Estimated by a model fitted to DFT

compound & space group & case & theory & result \\
\hline
rock-salt MgO & - & vacant O site paired with an extra, interstitial Fe atom & ML-HSE06 & binding energy (Fermi level at the conduction band's bottom) 0.94 eV \\
c-In2O3 & - & Ag-on-In substitution as a nearest neighbour of Zn on the In sublattice & ML-predicted HSE06 & complex binding energy, Ag_In(-1) + Zn_In(-1) → Ag_In–Zn_In(-2) -0.01 eV \\
bulk 2H-WSe2 & - & magnesium atom occupying a tungsten site paired with substitutional rhenium on the tungsten sublattice & surrogate HSE06 & charge-conserving binding energy for Mg_W(0) + Re_W(+1) → Mg_W–Re_W(+1) 0.31 eV \\
zircon-type ZrSiO4 & - & substitutional phosphorus on the silicon sublattice paired with interstitial chromium & ML-predicted HSE06 & fixed-charge binding energy (q = +1) 0.49 eV \\
wurtzite GaN & P63mc & P replacing a Ga atom paired with interstitial Be & surrogate HSE06 & binding energy of the complex formed via P_Ga(0) + Be_i(+2) + 2 e⁻ → P_Ga–Be_i(0) 1.6 eV \\
α-Al2O3 & R-3c & Li at an interstitial site adjacent to Na occupying one Al site & estimated HSE06 & complex binding energy, Na_Al(-2) + Li_i(+1) → Na_Al–Li_i(-1) 1.24 eV \\
diamond-cubic Ge & Fd-3m & H interstitial in the first coordination shell of the Ti-on-Ge substitution & ML-HSE06 & charge-neutral pair binding energy 0.29 eV \\
beta-Ga2O3 & C2/m & C on the Ga site next to a Na_i interstitial & ML-HSE06 & binding energy (positive if they attract) (C_Ga(+1) + Na_i(+1) → C_Ga–Na_i(+2)) 0.3 eV \\
alpha-quartz GeO2 & - & Si_Ge substitution next to an extra, interstitial K atom & surrogate HSE06 & binding energy (positive if they attract) (Si_Ge(0) + K_i(-1) → Si_Ge–K_i(-1)) 0.4 eV \\
cuprite Cu2O & - & F_O substitution next to Ni on the Cu site & ML-predicted HSE06 & binding energy (positive if they attract) (F_O(-1) + Ni_Cu(0) → F_O–Ni_Cu(-1)) 0.32 eV \\
monoclinic ZrO2 & P21/c & fluorine atom at an interstitial site beside an I_O substitution & ML-HSE06 & association energy for I_O(+3) + F_i(0) → I_O–F_i(+3) 1.33 eV \\
silicon & - & Ag at a site normally held by Si immediately neighbouring the Zn_Si substitutional defect & estimated HSE06 & binding energy (positive if they attract) (between neutral defects) 1.8 eV \\
wurtzite AlN & P63mc & Mo at a site normally held by Al as a nearest neighbour of the As-on-N substitution & ML-HSE06 & binding energy, neutral complex from neutral partners 0.81 eV \\
hafnon (HfSiO4) & - & C_Si-Ti_Hf complex & ML-predicted HSE06 & binding energy (positive if they attract) (C_Si(-2) + Ti_Hf(-1) → C_Si–Ti_Hf(-3)) -0.18 eV \\
monoclinic HfO2 & - & vacancy of O next to interstitial Co & estimated HSE06 & energy released by the reaction v_O(-1) + Co_i(-1) → v_O–Co_i(-2) 1.24 eV \\
zinc-blende SiGe & F-43m & F interstitial paired with a single Sn atom replacing Si at nearest-neighbour distance, an ordered alloy & surrogate HSE06 & E_B (neutral) 0.06 eV \\
alpha-quartz SiO2 & - & N at a site normally held by O with an interstitial C atom as its nearest neighbour & ML-predicted HSE06 & energy lowering upon pairing, N_O(-1) + C_i(-2) → N_O–C_i(-3) -1.06 eV \\
BN & F-43m & Si_B substitution beside a carbon atom occupying a nitrogen site & estimated HSE06 & neutral-state association energy 5.78 eV \\
InGaZnO4 & P2/m & single S atom replacing O with In occupying one Zn site as its nearest neighbour, an ordered alloy & surrogate HSE06 & neutral complex dissociation energy 0 eV \\
anatase TiO2 & I41/amd & nearest-neighbor pair of a H_i interstitial and substitutional B on the Ti sublattice & ML-HSE06 & binding energy (positive if they attract) (Fermi level at the host's own trapped hole's level) 0.44 eV \\
zinc-blende GaP & F-43m & W replacing a Ga atom paired with the Ga vacancy & ML-estimated HSE06 & binding energy for E_F pinned at the conduction band's bottom 0.15 eV \\
bixbyite Y2O3 & - & interstitial Be immediately neighbouring an interstitial Cl atom & ML-predicted HSE06 & binding energy of the neutral pair 1.88 eV \\
C & Fd-3m & nearest-neighbour pair of a single F interstitial and N at a site normally held by C & ML-estimated HSE06 & stabilization energy of the pair in N_C(0) + F_i(-1) → N_C–F_i(-1) 1.06 eV \\
zinc-blende BAs & - & 1NN complex of one Cl atom in place of a host As atom with interstitial Co & estimated HSE06 & association energy for Cl_As(0) + Co_i(0) → Cl_As–Co_i(0) 0.79 eV \\